# Estimates from a network trained on simulations for possibly hypothetical materials (not first-principles results)

ML-r²SCAN gives Ca₃FeSn₃ (001) (space group C2/m, monoclinic) a surface energy of 0.65 J/m2.
ML-GGA-PBEsol gives the (100) surface of BaSrMg2 (space group Fm-3m) a surface energy of 0.57 J/m2.
ML-r²SCAN predicts that CuBe₂BSe₄ (102) (space group I-42m, tetragonal) has a surface energy of 0.46 J/m2.
ML-r²SCAN predicts that B₂₃C₁₈N₂₃ (10-11) (space group P-6m2, hexagonal) has a surface energy of 2.30 J/m2.
ML-r²SCAN predicts that Hf₅B₆ (001) (space group Amm2, orthorhombic) has a surface energy of 2.18 J/m2.
ML-r2SCAN+rVV10 predicts that the (103) surface of Cu2HgZn2 (space group I4/mmm) has a surface energy of 1.15 J/m2.
ML-r2SCAN+rVV10 gives Sn(IO₃)₄ (132) (space group P-1, triclinic) a surface energy of 0.61 J/m2.
ML-r2SCAN+rVV10 gives MgTlSnSe₃ (010) (space group Cmmm, orthorhombic) a surface energy of 0.27 J/m2.